Properties predicted by machine learning for real and hypothetical materials (not first-principles results).

With ML-r2SCAN with HSE06 band edges, we obtain for the ZrCo<sub>2</sub>/diamond (001) interface (remark: this method failed a lab check) a Schottky barrier Φ<sub>n</sub> of 3.97 eV.
Calculations on the Y<sub>2</sub>C/ZnTe (001) interface with ML-r2SCAN with HSE06 band edges (remark: this method failed a lab check) yield a Schottky barrier Φ<sub>n</sub> of 0.60 eV.
With ML-r²SCAN, we obtain for the (001) surface of Mg4Zr2Ni (P4/nmm) an E<sub>ad</sub> of H using r²SCAN of -0.16 eV.
With ML-r2SCAN+rVV10, we obtain for SnInCd<sub>2</sub>Mg<sub>6</sub>LiO<sub>12</sub> (C2/c) an average electron effective mass of 0.34 m0.
Calculations on AuAgCl<sub>6</sub> (C2/m) with ML-r2SCAN+rVV10, without spin-orbit coupling, over all directions yield an average electron effective mass of 1.11 m0.
Calculations on Zn<sub>6</sub>Ag<sub>6</sub>Ba (Immm) with ML-r²SCAN yield an electrical resistivity at 300 K of 22.8 uOhm cm.
Calculations on the FeZn<sub>13</sub>/SiGe (001) interface with ML-r2SCAN with HSE06 band edges (remark: this method failed a lab check) yield a Schottky barrier Φ<sub>n</sub> of 0.70 eV.
With ML-r2SCAN+rVV10, we obtain for C<sub>22</sub>H<sub>20</sub>N<sub>4</sub>O<sub>6</sub> (P-1) an effective mass (holes) of 8.1 m0.
With ML-r²SCAN, we obtain for CaTeO<sub>2</sub>F<sub>2</sub> (Cmcm) a G of 26.7 GPa.
Calculations on Ti<sub>7</sub>HfBa<sub>8</sub>O<sub>24</sub> (P2<sub>1</sub>) with ML-r2SCANh yield a high-frequency dielectric constant of 4.79.
With ML-r²SCAN, we obtain for IrMgSr<sub>3</sub>O<sub>6</sub> (R-3c) a static dielectric constant ε<sub>0</sub> of 13.9.
With ML-r2SCAN+rVV10 with HSE06 band edges, we obtain for monolayer arsenene on Zn(10-10) (remark: this method failed a lab check) a Schottky barrier Φ<sub>n</sub> of 0.74 eV.